Calculated results with some random noise added

Q: What does approximate HSE06 give for a strontium atom occupying a hafnium site paired with a hydrogen atom at an interstitial site in monoclinic HfO2 (remark: the host may rearrange around Sr_Hf–H_i(+2); a lower state of Sr_Hf–H_i(+2) may be missing; the host may rearrange around Sr_Hf(+2))?
A: The binding energy (positive if they attract) (Fermi level at the host's own trapped hole's level) is -0.37 eV.